Surrogate-model predictions

* Co2FeAl(110) (Fm-3m) deposited on neodymium oxychloride (001) (P4/nmm): ML-r2SCAN+rVV10 (remark: this method failed a lab check: work of separation) work of separation per unit area 0.42 J m-2
* ZrRu(110) (Pm-3m) deposited on tungsten monoboride (001) (I4_1/amd): ML-r2SCAN+rVV10 work of separation per unit area 4.85 J m-2
* Ti9Se2(100) (Pbam) deposited on Sr2ZnN2(110) (I4/mmm): ML-r2SCAN+rVV10 (remark: this method failed a lab check: work of separation) work of separation per unit area 2.38 J m-2
* Pd3B(001) (Pnma) deposited on potassium fluoride (100) (Fm-3m): ML-r2SCAN+rVV10 (remark: this method failed a lab check: work of separation) work of separation per unit area 0.41 J m-2
* Ti2AlN(0001) (P6_3/mmc) deposited on YIr2(111) (Fd-3m): ML-r2SCAN+rVV10 work of separation per unit area 4.2 J m-2
* aluminum(110) (Fm-3m) deposited on LaMg(110) (Pm-3m): ML-r2SCAN+rVV10 work of separation per unit area 2.27 J m-2
* ScPd3(110) (Pm-3m) deposited on Pd3B(001) (Pnma): ML-r2SCAN+rVV10 work of separation per unit area 3.07 J m-2
* ruthenium dioxide (100) (rutile structure)/silver(001) interface: ML-r2SCAN+rVV10 (remark: this method has passed no lab check, and failed one on pairs that react) interface separation energy 1.31 J m-2
* Ru(0001) on Si-ended V3Si(111) (A15 structure): ML-r2SCAN+rVV10 (remark: this method has passed no lab check, and failed one on pairs that react) interface separation energy 4.83 J m-2
* P63/mmc Mg(10-10) on Cmcm YGe(001): ML-r2SCAN+rVV10 work of separation per unit area 1.52 J m-2
* VNi3(101) (I4/mmm) deposited on gallium phosphide (110) (F-43m): ML-r2SCAN+rVV10 (remark: this method failed a lab check: work of separation) work of separation per unit area 3.38 J m-2
* antimony(0001) (R-3m) deposited on yttrium hexaboride (111) (Pm-3m): ML-r2SCAN+rVV10 work of separation per unit area 0.57 J m-2
* MgAu(111) (Pm-3m) deposited on ScPt(110) (Pm-3m): ML-r2SCAN+rVV10 work of separation per unit area 2.04 J m-2
* lanthanum oxyorthosilicate (−101) (X1 oxyorthosilicate structure)/yttrium(0001) interface: ML-r2SCAN+rVV10 (remark: this method failed a lab check: a work of adhesion's change between two substrates) interface separation energy 1.49 J m-2
* cobalt(10-11) (P6_3/mmc) deposited on Ca2ZnN2(110) (I4/mmm): ML-r2SCAN+rVV10 (remark: this method failed a lab check: work of separation) work of separation per unit area 2 J m-2
* Co2FeAl(100) (Fm-3m) deposited on titanium monoboride (210) (Pnma): ML-r2SCAN+rVV10 work of separation per unit area 4.4 J m-2